Machine-learning estimates, not calculations

At the estimated HSE06 level, interstitial Li beside an extra, interstitial Ga atom in wurtzite GaN (remark: shallow levels aren't counted) shows a ε(+2/0) − E_V of 2.95 eV.
At the ML-estimated HSE06 level, Cd occupying one Ga site with Cd substituting for Ga as its nearest neighbour in zinc-blende GaAs (remark: shallow levels aren't counted) shows a -1/-2 level, VBM-referenced of 0.3 eV.
At the ML-predicted HSE06 level, a nearest-neighbor pair of a Ge_Zr substitution and As at an O site in monoclinic ZrO2 [P21/c] (remark: shallow levels aren't counted) shows a thermodynamic +1/-1 level above the valence band of 2.56 eV.
At the ML-HSE06 level, a nearest-neighbor pair of interstitial K and a Ti atom occupying a Si site in beta-Si3N4 (remark: shallow levels aren't counted) shows a -1/-2 level, VBM-referenced of 5.76 eV.
According to ML-predicted HSE06, the 1NN complex of the O-on-F substitution with the Ca vacancy in CaF2 [Fm-3m] (remark: shallow levels aren't counted) has a 0/-1 charge-state transition energy above the VBM of 2.49 eV.
According to ML-estimated HSE06, the Ge_Si-O_Si pair in zinc-blende SiC (remark: shallow levels aren't counted) has a location of ε(+2/+1) above the valence band edge of 0.73 eV.
At the estimated HSE06 level, the 1NN complex of Be at a site normally held by Hf with Be occupying one Hf site in polar orthorhombic HfO2 (remark: shallow levels aren't counted) shows a ε(0/-2) − E_V of 1.79 eV.
According to surrogate HSE06, hafnium in place of one boron atom paired with a W_B substitution in h-BN [P63/mmc] (remark: shallow levels aren't counted) has a transition level for 0/-1 relative to the VBM of 4.55 eV.
According to ML-estimated HSE06, a complex of a Mn atom occupying an Al site and Mo in place of one Al atom in wurtzite AlN (remark: shallow levels aren't counted) has a location of ε(+1/0) above the valence band edge of 2.35 eV.
At the ML-estimated HSE06 level, Ti on the Sn sublattice with Mg substituting for Sn as its nearest neighbour in α-SnO [P4/nmm] (remark: shallow levels aren't counted) shows a position of the 0/-2 level above the VBM of 0.49 eV.
According to estimated HSE06, interstitial K next to interstitial Mg in rock-salt MgO (remark: shallow levels aren't counted) has a +2/+1 thermodynamic level (from VBM) of 5.31 eV.
According to ML-HSE06, the first-neighbour pair formed by a single Ti atom replacing Hf and P substituting for Zr in Hf0.5Zr0.5O2 in hafnia's polar orthorhombic form, with Hf and Zr in alternate (001) planes (remark: shallow levels aren't counted) has a +2/+1 level, VBM-referenced of 0.56 eV.
At the ML-predicted HSE06 level, a nearest-neighbor pair of a Ni_i interstitial and hafnium substituting for gallium in β-Ga2O3 (remark: shallow levels aren't counted) shows a transition level above valence band (+3/+2) of 2.04 eV.
At the ML-predicted HSE06 level, the first-neighbour pair formed by a single Cu interstitial and one Li atom in an interstitial position in diamond (remark: shallow levels aren't counted) shows a +1/0 thermodynamic level (from VBM) of 2.76 eV.
According to surrogate HSE06, the Ge_Si-Sc_Si complex in silicon (remark: shallow levels aren't counted) has a ε(+1/0) above the valence band maximum of 0.09 eV.
At the estimated HSE06 level, a nearest-neighbor pair of a P_O substitution and Ca replacing a Si atom in orthorhombic Si2N2O (remark: shallow levels aren't counted) shows a E(+3/+1) − E_VBM of 1.25 eV.
At the estimated HSE06 level, the Ag_In-N_O complex in bixbyite In2O3 (remark: shallow levels aren't counted) shows a thermodynamic charge transition level (0/-2) from the valence band of 2.58 eV.
At the surrogate HSE06 level, niobium replacing a lanthanum atom paired with zinc on the aluminum site in rhombohedral LaAlO3 (remark: shallow levels aren't counted) shows a transition level for -1/-2 relative to the VBM of 5.11 eV.
At the surrogate HSE06 level, Hf on the Zn sublattice as a nearest neighbour of one Ni atom in an interstitial position in zinc-blende ZnS [F-43m] (remark: shallow levels aren't counted) shows a +2/+1 ionization level above the VBM of 2.38 eV.
At the ML-HSE06 level, Ga at a Cd site next to Mo at a Cd site in zinc-blende CdTe (remark: shallow levels aren't counted) shows a ε(+2/+1) referenced to the valence band edge of 0.5 eV.
At the estimated HSE06 level, the Sb-on-Sc substitution in the first coordination shell of Si at a site normally held by O in bixbyite Sc2O3 (remark: shallow levels aren't counted) shows an energy of the +4/+2 transition above the valence band top of 2.35 eV.
According to ML-predicted HSE06, a complex of phosphorus at an aluminum site and a missing oxygen atom in α-Al2O3 (remark: shallow levels aren't counted) has a -3/-4 level, VBM-referenced of 7.3 eV.
According to surrogate HSE06, the Ag_Zn-V_Zn complex in wurtzite ZnO (remark: shallow levels aren't counted) has a E(-1/-2) − E_VBM of 1.22 eV.
According to ML-estimated HSE06, one Ag atom in place of a host Y atom and Ta at a site normally held by Y side by side in bixbyite Y2O3 (remark: shallow levels aren't counted) has a transition level above valence band (0/-1) of 4.93 eV.
At the ML-predicted HSE06 level, a single Mo atom replacing Hf in the first coordination shell of Al occupying one Si site in zircon-type HfSiO4 (remark: shallow levels aren't counted) shows a ε(-2/-3) − E_V of 6.75 eV.
According to ML-predicted HSE06, Mn in place of one Si atom next to a Zr atom at an interstitial site in zircon, ZrSiO4 (remark: shallow levels aren't counted) has a ε(+3/+2) referenced to the valence band edge of 2.97 eV.
At the ML-predicted HSE06 level, beryllium substituting for indium next to a cobalt atom at an interstitial site in zinc-blende InP (remark: shallow levels aren't counted) shows a position of the +1/0 level above the VBM of 0.69 eV.
At the estimated HSE06 level, the nearest-neighbour pair of one S atom in place of a host O atom and Na at a site normally held by Sn in rutile SnO2 (remark: shallow levels aren't counted) shows a ε(+3/+1) referenced to the valence band edge of 1.6 eV.